Estimates for ideal, clean interfaces

Formula	Theory	Remark	Work of separation [J/m²]
trigonal AgScSe2(10-12)/SnSe(100) (Pnma)	ML-estimated r2SCAN+rVV10	-	0.34
rock-salt LiF(100)/tetragonal BiOBr(001)	ML-estimated r2SCAN+rVV10	-	0.22
cubic BN(111)B/cubic Si(111)	ML-estimated r2SCAN+rVV10	-	2.31
rhombohedral Ti8C5(01-12)/monoclinic TiO(20-1)	ML-estimated r2SCAN+rVV10	-	2.22
α-MoGe2(100)/cubic ScAs(100)	ML-estimated r2SCAN+rVV10	-	1.28
R-3m KErTe2(10-11) on F-43m VFeSb(110)	ML-estimated r2SCAN+rVV10	-	0.87
I4/mcm CuAl2(110) on P63mc CdS(0001)A	ML-estimated r2SCAN+rVV10	this method failed a lab check: work of separation	1.34
AgMg(110) on ZrO2(−111) (baddeleyite structure)	ML-estimated r2SCAN+rVV10	this method failed a lab check: a work of adhesion's change between two substrates	0.82
La(111) on Sc-ended ScB2(11−21) (aluminium diboride structure)	ML-estimated r2SCAN+rVV10	this method has passed no lab check, and failed one on pairs that react	2.02
cubic Cu3Au(110)/ferroelectric orthorhombic HfO2(210)	ML-estimated r2SCAN+rVV10	this method failed a lab check: work of separation	1.35
rutile-type MgF2(100)/Pb(001) interface	ML-estimated r2SCAN+rVV10	this method failed a lab check: a work of adhesion's change between two substrates	0.28
cubic LaMg2(110)/cubic GaN(110)	ML-estimated r2SCAN+rVV10	this method failed a lab check: work of separation	2.43
tetragonal NbP(001)/marcasite-type CuSe2(101)	ML-estimated r2SCAN+rVV10	-	3.4
tetragonal Cu2ZnGeSe4(001)/cubic NaCl(100)	ML-estimated r2SCAN+rVV10	-	0.38
R-3c Al2O3(0001) on P-3m1 SrMg2Bi2(0001)	ML-estimated r2SCAN+rVV10	-	2.04
hexagonal Zr5Al3C(0001)/rhombohedral Cs2O(0001)	ML-estimated r2SCAN+rVV10	this method failed a lab check: work of separation	0.51